* Au3Cu on Si(001): ML-DFT (r2SCAN) interface energy E_int 0.47 J m⁻²
* FrCuO(130) slab in Cmcm: an ML model of the study of adsorption in HSE06+D4 (starting from r2SCAN's structures) ΔE_ads of F (HSE06-D4) -0.78 eV
* LaScC2(010) slab in P21/m: ML-RPBE DFT-RPBE adsorption energy E_ads of H -0.75 eV
* NiPtS4 in C2/m: ML-r2SCAN+rVV10 modulus of rigidity (G) 31.0 GPa
* KTaO3/SrHf0.25Ge0.75O3 on SrTiO3(001): an ML model of a dielectric-dependent hybrid + spin-orbit coupling (remark: this method failed a lab check) Ev(KTaO3) - Ev(SrHf0.25Ge0.75O3) -0.26 eV
* Lu3ScO6 in R-3, neutral vacancy on the oxygen sublattice (VO), O-rich regime: ML-DFT (r2SCAN) E_f 7.08 eV
* Cs2Sr3Ti4O11F2 in Fmm2, (100) surface: ML-DFT (r2SCAN) IP 2.65 eV
* amorphous InGeSiSe (atomic ratio In:Ge:Si:Se = 24:32:22:22): ML-r2SCAN+rVV10 (remark: a learned potential made the glass) material density 5.09 g/cm³
* H4SeS in Fmmm: ML-hybrid DFT (HSE06) electronic part of the relative permittivity (εel) 3.10
* KGaSiO4 in P31c, calculated at 300 K: ML-DFT (r2SCAN) κL (isotopically pure) 1.82 W m⁻¹ K⁻¹
* 2L-Al5P2Se4: ML-r2SCAN+rVV10 (remark: this method failed a lab check) W_sep 0.264 J m⁻²
* Ba4Y2In6Ni6Pd3(010) slab in Pnma: ML-DFT (r2SCAN) surface energy per unit area 0.81 J m⁻²